ML-r2SCAN and HSE06 gives Ti2PtO6 [I41/acd] a static permittivity of 48.0.

ML-HSE06 gives amorphous Si–Sb–Se (11 at.% Si, 19 at.% Sb and 70 at.% Se) (remark: a learned potential made the glass) a predicted gap without tail states of 1.95 eV.

ML-r2SCAN+rVV10 predicts that Os(0001) on Li2O(111) (antifluorite structure) (remark: this method failed a lab check) has a work of separation of 0.68 J/m².

ML-r2SCAN with HSE06 band edges gives a B(i) center in cubic Mg3B7O13Br boracite (Δμ at the growth limit of lowest defect ΔHf) (remark: further charges may be stable) a formation energy with Fermi level in mid gap of 5.02 eV.

ML-HSE06 with spin-orbit coupling where it matters, averaged at 300 K, over all directions gives Au2Al2Te3S [C2] a mean hole mass in HSE06 of 0.48 mₑ.

ML-HSE06 gives Na2AgMnF8 [Cmmm] a predicted band gap of 2.59 eV.

ML-r2SCAN predicts that ZrTiV2As2Al2 [P-4m2] has a bulk modulus of 125 GPa.

ML-r2SCANh gives TlMgF5 [C2/c] a predicted band gap of 4.71 eV.

ML-r2SCAN predicts that minrecordite (CaZn(CO3)2) has a mean lattice thermal conductivity with one isotope of each element at 300 K by the Boltzmann equation in r2SCAN of 4.3 W/(m K).

ML-r2SCAN gives the (110) surface of Fe2IrSi [P-421m] a work function of 4.72 eV.

ML-r2SCAN+rVV10 with HSE06 band edges gives a Tm(Au) center in Na2AuSb [Cmcm] (Δμ at the growth limit of lowest defect ΔHf) (remark: further charges may be stable) a formation energy with Fermi level in mid gap of 2.40 eV.

ML-r2SCAN+rVV10 with HSE06 band edges gives tetragonal MnIr(110) on monoclinic In6S7(001) (remark: this method failed a lab check) an electron barrier of 0.12 eV.

ML-r2SCAN+rVV10 predicts that Sr(111) in contact with CrB-type VB(101) (remark: this method failed a lab check) has a work of separation of 2.02 J/m².

ML-r2SCAN with HSE06's shift predicts that amorphous In–Sn–Ge (43 at.% In, 15 at.% Sn and 42 at.% Ge) (remark: a learned potential made the glass; this method failed a lab check) has a predicted Tauc gap of 0.27 eV.

ML-r2SCAN gives (La,Lu)Ox-inserted amorphous SiO2/HfO2 (inserted cations: 75% La, 25% Lu) (remark: a learned potential made the glass; this method failed a lab check; the HfO2 is largely crystalline) a threshold shift of -0.544 V.

ML-r2SCAN gives NaGaO2 [Pna2_1] a mean electron mass of 0.38 m_e.